compound; symmetry; functional; remark; result
SrFeVO5; C2/c; ML-r2SCAN+U; -; B0 90 GPa
CdSe0.875Te0.125/In0.125Al0.875P on Al0.8125Ga0.1875P(001); -; ML-HSE06+SOC; this method failed a lab check; CBO (In₀.₁₂₅Al₀.₈₇₅P relative to CdSe₀.₈₇₅Te₀.₁₂₅) 0.62 eV
Pt2(CN2)F6; Cmmm; ML-r2SCANh; -; optical dielectric constant 3.06
AlGaSb (Al fraction 0.4375)/InSb heterojunction (substrate: In₀.₈₁₂₅Al₀.₁₈₇₅Sb(001)); -; ML-HSE06+SOC; this method failed a lab check; VBO (Al₀.₄₃₇₅Ga₀.₅₆₂₅Sb relative to InSb) -0.02 eV
LiO₅SiU; C2/c, no. 15; ML-r2SCAN+U; -; predicted energy band gap 2.68 eV
Cu₂ZnSiTe₄(001) (I4̄2m)/SiGe(110) (F4̄3m) heterostructure; -; ML-r2SCAN+rVV10 with HSE06 band edges; -; VBO (Cu₂ZnSiTe₄ relative to SiGe) -0.01 eV
AlTc on an amorphous ZrO₂ substrate; -; ML-DFT-r2SCAN; "a learned potential made the glass; this method failed a lab check"; EWF 3.88 eV
In₃SiTb₄; P3̄1m, no. 162; ML-DFT-r2SCAN; 4f levels left out; predicted energy band gap 0.00 eV
Ca4Nb20Ge3P13; C2/m; ML-DFT-r2SCAN; -; predicted energy band gap 0.00 eV
CoPt₃Te₆; Cmmm, no. 65; ML-DFT-PBEsol; -; electron-phonon resistivity at 300 K 34.8 micro-ohm cm
La₇Rh₆; P6₃/m, no. 176; ML-DFT-r2SCAN; -; intraband plasma frequency 2.19 eV
BaSn3GeS2O10; P21/c; ML-DFT-r2SCAN; -; static k value 13.2